Machine-learning estimates for possibly hypothetical materials (not first-principles results):

Formula; Space group; Theory; Result
CdCu5HgGeTe2Se6; C2; ML-r2SCAN+rVV10; vibrational zero-point energy 24.9 meV/atom
K5SbO6; #12; ML-r2SCAN shifted to the HSE06 gap; long-wavelength Δn 0.090
Rh2CuSi; #139; ML-r²SCAN; bare conduction-electron plasma energy Ep 5.85 eV
Bi2CoTiO6; #6; ML-r2SCAN+U; energy gain of the FM state over the most stable alternative spin configuration -5 meV per magnetic atom